Estimates for ideal, clean interfaces

Crystal & Theory & Remark & Ideal work of separation (W$_{sep}$) [J m-2] \\
\hline
BaCO$_3$(100) covered by BaPd(010) & estimated r²SCAN+rVV10 & this method failed a lab check: work of separation & 0.5 \\
I-4 Ti3Ge(110) on I4/mmm Pt2Si(101) & estimated r²SCAN+rVV10 & - & 3.2 \\
WB(001) covered by ScAl$_3$(100) & estimated r²SCAN+rVV10 & - & 3.4 \\
Im-3m Ra(110) on Fd-3m LiGa(110) & estimated r²SCAN+rVV10 & - & 1.1 \\